Values estimated by a neural network for possibly hypothetical materials:

1. stack with a mixed oxide of magnesium (75%) and bismuth (25%) between amorphous SiO₂ and amorphous HfO₂: ML-r2SCAN (remark: a learned potential made the glass; this method failed a lab check; the HfO2 is largely crystalline) threshold shift -0.520 V
2. stack with a mixed oxide of phosphorus (75%) and aluminum (25%) between amorphous SiO₂ and amorphous HfO₂: ML-r2SCAN (remark: a learned potential made the glass; this method failed a lab check; the HfO2 is largely crystalline) threshold shift -0.281 V
3. stack with a mixed oxide of germanium (75%) and tin (25%) between amorphous SiO₂ and amorphous HfO₂: ML-r2SCAN (remark: a learned potential made the glass; this method failed a lab check; the HfO2 is largely crystalline) threshold shift -0.081 V
4. stack with Ho oxide between amorphous SiO₂ and amorphous HfO₂ at a coverage of 10.9×10¹⁴ cations/cm²: ML-r2SCAN (remark: a learned potential made the glass; this method failed a lab check; the HfO2 is largely crystalline) threshold shift -0.340 V
5. stack with a mixed oxide of sodium (75%) and boron (25%) between amorphous SiO₂ and amorphous HfO₂: ML-r2SCAN (remark: a learned potential made the glass; this method failed a lab check; the HfO2 is largely crystalline) threshold shift -1.374 V
6. stack with a mixed oxide of zirconium (75%) and gallium (25%) between amorphous SiO₂ and amorphous HfO₂: ML-r2SCAN (remark: a learned potential made the glass; this method failed a lab check; the HfO2 is largely crystalline) threshold shift -0.048 V
7. stack with a mixed oxide of radium (75%) and titanium (25%) between amorphous SiO₂ and amorphous HfO₂: ML-r2SCAN (remark: a learned potential made the glass; this method failed a lab check; the HfO2 is largely crystalline) threshold shift -0.930 V
8. amorphous SiO₂–HfO₂ dielectric stack whose Dy–W–O interlayer contains 3.6×10¹⁴ cations per square centimetre (50% Dy and 50% W): ML-r2SCAN (remark: a learned potential made the glass; this method failed a lab check; the HfO2 is largely crystalline) threshold shift -0.214 V
9. stack with a mixed oxide of holmium (75%) and barium (25%) between amorphous SiO₂ and amorphous HfO₂: ML-r2SCAN (remark: a learned potential made the glass; this method failed a lab check; the HfO2 is largely crystalline) threshold shift -0.663 V
10. stack with a mixed oxide of aluminum (75%) and germanium (25%) between amorphous SiO₂ and amorphous HfO₂: ML-r2SCAN (remark: a learned potential made the glass; this method failed a lab check; the HfO2 is largely crystalline) threshold shift 0.176 V
11. stack with a mixed oxide of europium (50%) and samarium (50%) between amorphous SiO₂ and amorphous HfO₂: ML-r2SCAN (remark: a learned potential made the glass; this method failed a lab check; the HfO2 is largely crystalline) threshold shift -0.466 V
12. stack with a mixed oxide of vanadium (50%) and tungsten (50%) between amorphous SiO₂ and amorphous HfO₂: ML-r2SCAN (remark: a learned potential made the glass; this method failed a lab check; the HfO2 is largely crystalline) threshold shift -0.216 V
13. stack with a mixed oxide of uranium (75%) and samarium (25%) between amorphous SiO₂ and amorphous HfO₂: ML-r2SCAN (remark: a learned potential made the glass; this method failed a lab check; the HfO2 is largely crystalline) threshold shift -0.217 V
14. amorphous SiO2/HfO2 with an oxide layer of 75% Mg and 25% Al: ML-r2SCAN (remark: a learned potential made the glass; this method failed a lab check; the HfO2 is largely crystalline) threshold shift -0.254 V
15. stack with a mixed oxide of lead (75%) and promethium (25%) between amorphous SiO₂ and amorphous HfO₂: ML-r2SCAN (remark: a learned potential made the glass; this method failed a lab check; the HfO2 is largely crystalline) threshold shift -0.829 V
16. stack with a mixed oxide of lutetium (75%) and gallium (25%) between amorphous SiO₂ and amorphous HfO₂: ML-r2SCAN (remark: a learned potential made the glass; this method failed a lab check; the HfO2 is largely crystalline) threshold shift -0.171 V